Estimated by a model fitted to DFT

| formula | method | remark | result |
|---|---|---|---|
| Si(111) [Fd-3m] deposited on Na3P(10-10) [P6_3/mmc] | estimated r²SCAN+rVV10 | - | separation work 1.5 J m-2 |
| TiAl(101) on ZrO2(001) (baddeleyite structure) | estimated r²SCAN+rVV10 | this method failed a lab check: a work of adhesion's change between two substrates | ideal work of separation (W_sep) 2.2 J m-2 |
| Ru7B3(0001) [P6_3mc] deposited on RbSmS2(0001) [R-3m] | estimated r²SCAN+rVV10 | this method failed a lab check: work of separation | separation work 0.6 J m-2 |
| SrTiO3(100) [Pm-3m] deposited on Zn2SnO4(001) [Imma] [spinel (100)] | estimated r²SCAN+rVV10 | - | separation work 1.5 J m-2 |
| I41/amd Mo2N(001) on C2/m BiSe2(100) | estimated r²SCAN+rVV10 | this method failed a lab check: work of separation | separation work 2.6 J m-2 |
| P6/mmm NbAu2(10-10) on Pna21 ZnCl2(100) | estimated r²SCAN+rVV10 | this method failed a lab check: work of separation | separation work 1.7 J m-2 |
| Al(111) bonded to B-terminated Ta2B(001) (CuAl2 structure) | estimated r²SCAN+rVV10 | this method has passed no lab check, and failed one on pairs that react | ideal work of separation (W_sep) 3.1 J m-2 |
| CrB(010) [Cmcm] deposited on Ag(111) [Fm-3m] | estimated r²SCAN+rVV10 | - | separation work 2.6 J m-2 |